KxNa1−xTaO3 (x = 0.5)/AgTaO3 heterostructure, coherently strained to (001)-oriented KNbO3 | an ML model of a dielectric-dependent hybrid with spin–orbit coupling (remark: this method failed a lab check) | valence band lineup (first layer measured from the second layer) -0.6 eV
β-Al1.25In0.25Ga0.5O3/β-(AlxGa1−x)2O3 (x = 0.375) heterostructure, coherently strained to (010)-oriented β-Al0.25Ga1.75O3 | an ML model of a dielectric-dependent hybrid with spin–orbit coupling (remark: this method failed a lab check) | valence band lineup (first layer measured from the second layer) -0.2 eV
BaxPb1−xHfO3 (x = 0.5)/KNbO3 heterostructure, coherently strained to (001)-oriented KTaO3 | an ML model of a dielectric-dependent hybrid with spin–orbit coupling (remark: this method failed a lab check) | valence band lineup (first layer measured from the second layer) 0.6 eV
β-(AlxGa1−x)2O3 (x = 0.375)/β-AlInxGa1−xO3 (x = 0.5) heterostructure, coherently strained to (001)-oriented β-AlIn0.25Ga0.75O3 | an ML model of a dielectric-dependent hybrid with spin–orbit coupling (remark: this method failed a lab check) | valence band lineup (first layer measured from the second layer) -0.1 eV
BaxPb1−xTiO3 (x = 0.5)/LaAlxSc1−xO3 (x = 0.75) heterostructure, coherently strained to (001)-oriented KTaO3 | an ML model of a dielectric-dependent hybrid with spin–orbit coupling (remark: this method failed a lab check) | valence band lineup (first layer measured from the second layer) 0.8 eV
NaSbO3/K0.5Na0.5Nb0.5Sb0.5O3 on SrGeO3(001) | an ML model of a dielectric-dependent hybrid with spin–orbit coupling (remark: this method failed a lab check) | valence band lineup (first layer measured from the second layer) -0.4 eV
KxAg1−xTaO3 (x = 0.5)/Ca0.5Pb0.5Hf0.5Ti0.5O3 heterostructure, coherently strained to (001)-oriented SrTiO3 | an ML model of a dielectric-dependent hybrid with spin–orbit coupling (remark: this method failed a lab check) | valence band lineup (first layer measured from the second layer) -1.0 eV
SrHfO3/YxBi1−xScO3 (x = 0.5) heterostructure, coherently strained to (001)-oriented KNbO3 | an ML model of a dielectric-dependent hybrid with spin–orbit coupling (remark: this method failed a lab check) | valence band lineup (first layer measured from the second layer) -1.4 eV
KTaxNb1−xO3 (x = 0.25)/NaTaxSb1−xO3 (x = 0.25) heterostructure, coherently strained to (001)-oriented BaTiO3 | an ML model of a dielectric-dependent hybrid with spin–orbit coupling (remark: this method failed a lab check) | valence band lineup (first layer measured from the second layer) 0.5 eV
AgTa0.75Nb0.25O3/KTaO3 on SrTiO3(001) | an ML model of a dielectric-dependent hybrid with spin–orbit coupling (remark: this method failed a lab check) | valence band lineup (first layer measured from the second layer) 0.9 eV
SrTiO3/SrSnxTi1−xO3 (x = 0.25) heterostructure, coherently strained to (001)-oriented BaTiO3 | an ML model of a dielectric-dependent hybrid with spin–orbit coupling (remark: this method failed a lab check) | valence band lineup (first layer measured from the second layer) 0.3 eV
β-Al1.5In0.5O3/β-AlGaO3 on β-AlGaO3(−201) | an ML model of a dielectric-dependent hybrid with spin–orbit coupling (remark: this method failed a lab check) | valence band lineup (first layer measured from the second layer) 0.2 eV
Y0.5Bi0.5Al0.75Sc0.25O3/LaxY1−xLuO3 (x = 0.5) heterostructure, coherently strained to (001)-oriented Ba0.5Sr0.5TiO3 | an ML model of a dielectric-dependent hybrid with spin–orbit coupling (remark: this method failed a lab check) | valence band lineup (first layer measured from the second layer) 0.2 eV
β-(AlxGa1−x)2O3 (x = 0.75)/β-Al0.5In0.25Ga1.25O3 heterostructure, coherently strained to (001)-oriented β-Ga2O3 | an ML model of a dielectric-dependent hybrid with spin–orbit coupling (remark: this method failed a lab check) | valence band lineup (first layer measured from the second layer) -0.3 eV
LaAlO3/NaTaO3 heterostructure, coherently strained to (001)-oriented LaAlO3 | an ML model of a dielectric-dependent hybrid with spin–orbit coupling (remark: this method failed a lab check) | valence band lineup (first layer measured from the second layer) 0.3 eV
β-Al1.25In0.5Ga0.25O3/β-AlInxGa1−xO3 (x = 0.5) heterostructure, coherently strained to (001)-oriented β-Al1.5Ga0.5O3 | an ML model of a dielectric-dependent hybrid with spin–orbit coupling (remark: this method failed a lab check) | valence band lineup (first layer measured from the second layer) -0.1 eV
BiInO3/K0.5Na0.5TaO3 on Ba0.5Ca0.5SnO3(001) | an ML model of a dielectric-dependent hybrid with spin–orbit coupling (remark: this method failed a lab check) | valence band lineup (first layer measured from the second layer) 0.7 eV
Sr0.5Pb0.5Hf0.25Ti0.75O3/CaHfO3 on BaSnO3(001) | an ML model of a dielectric-dependent hybrid with spin–orbit coupling (remark: this method failed a lab check) | valence band lineup (first layer measured from the second layer) 1.2 eV
KNbO3/LaInO3 heterostructure, coherently strained to (001)-oriented PrScO3 | an ML model of a dielectric-dependent hybrid with spin–orbit coupling (remark: this method failed a lab check) | valence band lineup (first layer measured from the second layer) 0.0 eV
β-Sc2O3/β-Al0.75Ga1.25O3 on β-AlGaO3(−201) | an ML model of a dielectric-dependent hybrid with spin–orbit coupling (remark: this method failed a lab check) | valence band lineup (first layer measured from the second layer) 0.2 eV
β-Al1.5In0.25Ga0.25O3/β-Al0.5In0.25Ga1.25O3 heterostructure, coherently strained to (−201)-oriented β-AlIn0.5Ga0.5O3 | an ML model of a dielectric-dependent hybrid with spin–orbit coupling (remark: this method failed a lab check) | valence band lineup (first layer measured from the second layer) -0.3 eV
NaSbO3/SrSnO3 on LSAT(001) | an ML model of a dielectric-dependent hybrid with spin–orbit coupling (remark: this method failed a lab check) | valence band lineup (first layer measured from the second layer) -0.2 eV
β-(AlxGa1−x)2O3 (x = 0.375)/β-Al2O3 heterostructure, coherently strained to (−201)-oriented β-Al1.25In0.5Ga0.25O3 | an ML model of a dielectric-dependent hybrid with spin–orbit coupling (remark: this method failed a lab check) | valence band lineup (first layer measured from the second layer) 0.3 eV
PbZrxSn1−xO3 (x = 0.5)/LaScO3 heterostructure, coherently strained to (001)-oriented BaSnO3 | an ML model of a dielectric-dependent hybrid with spin–orbit coupling (remark: this method failed a lab check) | valence band lineup (first layer measured from the second layer) 0.6 eV
BaHf0.25Sn0.75O3/Ba0.5Pb0.5SnO3 on LaScO3(001) | an ML model of a dielectric-dependent hybrid with spin–orbit coupling (remark: this method failed a lab check) | valence band lineup (first layer measured from the second layer) -0.5 eV
BiGaO3/LaGaO3 heterostructure, coherently strained to (001)-oriented PbZr0.5Ti0.5O3 | an ML model of a dielectric-dependent hybrid with spin–orbit coupling (remark: this method failed a lab check) | valence band lineup (first layer measured from the second layer) 0.9 eV
β-AlInxGa1−xO3 (x = 0.25)/β-Al1.25In0.25Ga0.5O3 heterostructure, coherently strained to (010)-oriented β-Ga2O3 | an ML model of a dielectric-dependent hybrid with spin–orbit coupling (remark: this method failed a lab check) | valence band lineup (first layer measured from the second layer) 0.1 eV
NaTaxSb1−xO3 (x = 0.25)/KTaO3 heterostructure, coherently strained to (001)-oriented KNbO3 | an ML model of a dielectric-dependent hybrid with spin–orbit coupling (remark: this method failed a lab check) | valence band lineup (first layer measured from the second layer) -0.3 eV
PbHfO3/Sr0.5Pb0.5SnO3 on LaInO3(001) | an ML model of a dielectric-dependent hybrid with spin–orbit coupling (remark: this method failed a lab check) | valence band lineup (first layer measured from the second layer) 0.4 eV
β-(AlxGa1−x)2O3 (x = 0.375)/β-AlInxGa1−xO3 (x = 0.5) heterostructure, coherently strained to (010)-oriented β-Ga2O3 | an ML model of a dielectric-dependent hybrid with spin–orbit coupling (remark: this method failed a lab check) | valence band lineup (first layer measured from the second layer) 0.1 eV
SrSnO3/SrHfO3 heterostructure, coherently strained to (001)-oriented SrTiO3 | an ML model of a dielectric-dependent hybrid with spin–orbit coupling (remark: this method failed a lab check) | valence band lineup (first layer measured from the second layer) -0.3 eV
KNbO3/CaTiO3 on LSAT(001) | an ML model of a dielectric-dependent hybrid with spin–orbit coupling (remark: this method failed a lab check) | valence band lineup (first layer measured from the second layer) 0.0 eV